Neural-network predictions for known or invented materials (not simulated directly):

Formula & Symmetry & Functional & Estimated surface gap [eV] \\
\hline
cubic PdSrF6(110) slab & Fm-3m, no. 225 & ML-DFT-r2SCAN & 1.7 \\